Estimated by a model fitted to DFT

{"compound": "hexagonal lanthanum oxide", "system": "Sn-Te pair (Sn_{La}–Te_{O})", "method": "ML-estimated HSE06", "E_bind (energy cost of separating the pair) for (Sn_{La}–Te_{O})^7+ from Sn_{La}^1+ + Te_{O}^6+ [eV]": 0.27}
{"compound": "tetragonal SrTiO3", "space_group": "I4/mcm", "system": "Nb on Ti's site next to Ta on Sr's site", "method": "surrogate HSE06", "E_bind (energy cost of separating the pair) for neutral pair from neutral constituents [eV]": -0.04}
{"compound": "α-gallium nitride", "system": "Mg-Na pair (Mg_{Ga}–Na_{i})", "method": "estimated HSE06", "E_bind (energy cost of separating the pair) for (Mg_{Ga}–Na_{i})^0 from Mg_{Ga}^1- + Na_{i}^1+ [eV]": 0.61}
{"compound": "alpha-quartz silica", "system": "P-vacancy pair (P_{O}–Va_{O})", "method": "surrogate HSE06", "E_bind (energy cost of separating the pair) for (P_{O}–Va_{O})^1+ from P_{O}^1+ + Va_{O}^0 [eV]": 2.26}
{"compound": "bixbyite indium oxide", "system": "Mo-Si pair (Mo_{In}–Si_{In})", "method": "estimated HSE06", "E_bind (energy cost of separating the pair) for (Mo_{In}–Si_{In})^4+ from Mo_{In}^3+ + Si_{In}^1+ [eV]": -0.2}
{"compound": "rutile germanium dioxide", "system": "I-Mn pair (I_{O}–Mn_{i})", "method": "surrogate HSE06", "E_bind (energy cost of separating the pair) for E_F = E_v + E_g/2 [eV]": -0.71}
{"compound": "2H-molybdenum disulfide", "system": "K-Re pair (K_{Mo}–Re_{Mo})", "method": "ML-estimated HSE06", "E_bind (energy cost of separating the pair) for neutral pair from neutral constituents [eV]": 1.5}
{"compound": "β-gallium oxide", "system": "Li-Mn pair (Li_{Ga}–Mn_{i})", "method": "estimated HSE06", "E_bind (energy cost of separating the pair) for Fermi level at the host's own trapped hole's level [eV]": 1.05}
{"compound": "zincblende aluminum arsenide", "space_group": "#216", "system": "La-Re pair (La_{Al}–Re_{Al})", "method": "surrogate HSE06", "E_bind (energy cost of separating the pair) for neutral pair from neutral constituents [eV]": 0.19}
{"compound": "zircon-type hafnium silicate", "system": "Fe-Nb pair (Fe_{Hf}–Nb_{Hf})", "method": "ML-estimated HSE06", "E_bind (energy cost of separating the pair) for neutral pair from neutral constituents [eV]": 2.61}
{"compound": "theta-alumina", "space_group": "#12", "system": "Li-Na pair (Li_{Al}–Na_{Al})", "method": "ML-predicted HSE06", "E_bind (energy cost of separating the pair) for (Li_{Al}–Na_{Al})^0 from Li_{Al}^0 + Na_{Al}^0 [eV]": 1.69}
{"compound": "diamond cubic Si", "space_group": "Fd-3m", "system": "Ag on Si's site next to interstitial Si", "method": "surrogate HSE06", "E_bind (energy cost of separating the pair) for (Ag_{Si}–Si_{i})^0 from Ag_{Si}^0 + Si_{i}^0 [eV]": 3.09}
{"compound": "HfO2", "space_group": "Pca21", "system": "Cu on Hf's site next to a vacancy of O", "method": "ML-estimated HSE06", "E_bind (energy cost of separating the pair) for (Cu_{Hf}–Va_{O})^0 from Cu_{Hf}^2- + Va_{O}^2+ [eV]": 2.02}
{"compound": "diamond-cubic Ge", "space_group": "Fd-3m", "system": "interstitial O next to interstitial O", "method": "ML-predicted HSE06", "E_bind (energy cost of separating the pair) for E_F = E_v + E_g/2 [eV]": 0.6}
{"compound": "cubic BAs", "space_group": "F-43m", "system": "Mg on B's site next to Re on B's site", "method": "ML-predicted HSE06", "E_bind (energy cost of separating the pair) for (Mg_{B}–Re_{B})^1- from Mg_{B}^1- + Re_{B}^0 [eV]": 0.13}
{"compound": "ordered Hf0.5Zr0.5O2", "space_group": "#7", "system": "Sb-Te pair (Sb_{Zr}–Te_{O}), ordered alloy structure", "method": "surrogate HSE06", "E_bind (energy cost of separating the pair) for (Sb_{Zr}–Te_{O})^5+ from Sb_{Zr}^1+ + Te_{O}^4+ [eV]": -0.32}